Surrogate-model predictions

At the ML-estimated r²SCAN+rVV10 level, Mo2B (101)/Y2BiO2 (103) shows an ideal work of separation (W_sep) of 2.24 J/m².